Approximate values: calculated results with some random noise added.

The approximate HSE06 hybrid DFT functional places the binding energy (positive if they attract) (between neutral defects) for a vacancy–oxygen defect pair (V_S–O_S) in 2H-WS2 at -0.05 eV.
With approximate HSE06 hybrid DFT, the binding energy (positive if they attract) (between neutral defects) for an oxygen–boron defect pair (O_C–B_C) in C (Fd-3m) is 4.97 eV.
With approximate HSE06 hybrid DFT, the binding energy (positive if they attract) (between neutral defects) for a vacancy–aluminum defect pair (V_O–Al_Ti) in antiferrodistortive SrTiO3 (remark: sensitive to the host's soft mode; the perfect host can distort, which the reference lacks) is about 2.83 eV.
For Mn on Ga's site next to a vacancy of N in wurtzite GaN (P63mc), approximate HSE06 hybrid DFT gives the binding energy (positive if they attract) (between neutral defects) as 3.2 eV.
[approximate HSE06 hybrid DFT] The binding energy (positive if they attract) (between neutral defects) for a fluorine–nitrogen defect pair (F_i–N_O) in bixbyite In2O3 (remark: N_O–F_i(0) can rearrange into a lower defect; the host may rearrange around N_O–F_i(0); N_O–F_i can rearrange into a lower defect; F_i can rearrange into a lower defect) is about 0.9 eV.
For a hydrogen–beryllium defect pair (H_i–Be_In) in InP, the binding energy (positive if they attract) (between neutral defects) expected from approximate HSE06 hybrid DFT is 2.03 eV.
Approximate HSE06 hybrid DFT puts the binding energy (positive if they attract) (between neutral defects) for B on Ge's site next to a vacancy of Ge in zinc-blende SiGe (F-43m, an ordered alloy) (remark: B_Ge–v_Ge(0) can rearrange into a lower defect; v_Ge(0) can rearrange into a lower defect) at 0.23 eV.
For an yttrium–beryllium defect pair (Y_Al–Be_Al) in AlN, the approximate HSE06 hybrid DFT binding energy (positive if they attract) (between neutral defects) is about 0.44 eV.
Applied to a silicon–sulfur defect pair (Si_Zn–S_O) in ZnO, approximate HSE06 hybrid DFT gives the binding energy (positive if they attract) (between neutral defects) as about -1.36 eV.
System: a vacancy–niobium defect pair (V_O–Nb_Hf) in monoclinic HfO2; functional: approximate HSE06 hybrid DFT; binding energy (positive if they attract) (between neutral defects): about 0.5 eV.
